- cubic Rh2 S4 Ti1 (Fd3̄m, no. 227), Sᵢ center, growth conditions giving the lowest defect formation energy: ML-r2SCAN with HSE06 band edges (remark: further charges may be stable) formation energy (charge +2, Fermi level at VBM) 1.30 eV